Surrogate-model predictions for possibly hypothetical materials

[ML-DFT (r2SCAN)] Pd5Sn2TlW10 in Pmm2: formation energy from the elements = 0.03 eV atom⁻¹
[ML-DFT (r2SCAN)] Ir2PdS4 in Fd-3m: formation energy from the elements = -0.45 eV atom⁻¹
[ML-DFT (r2SCAN)] AuCl7PbSr in Cmme: formation energy from the elements = -1.50 eV atom⁻¹
[ML-DFT (r2SCAN)] AuLaPdPt in Pmmm: formation energy from the elements = -0.82 eV atom⁻¹